Learned estimates of DFT results for materials that may not exist (not simulated directly)

ErZn5Sb4P3 [P63/mmc] | ML-DFT (r2SCAN) | average electron effective mass 0.28 m0
Ag2MgSnO4 [C2/m] | ML-DFT (r2SCAN) | average electron effective mass 0.41 m0